Estimates, from a fitted model

# ML-estimated energy gap [eV]; ML-estimated Young's modulus [GPa]
MgS3Ti = 1.32 91
Ba3Ge2Te16Y6 = 0.92 49.1
NbO3 = 3.06 151
Cs2HoRb3Te4 = 2.65 16.2
Al0.48Ga1.46Sc0.0012In0.0588O3 = 5.23 232
Rb3Ba2TlS5 = 2.44 33.5
CsPbBr1.23Cl1.77 = 2.69 21.4
Al4MnO8Sr (space group Imm2) = 4.84 118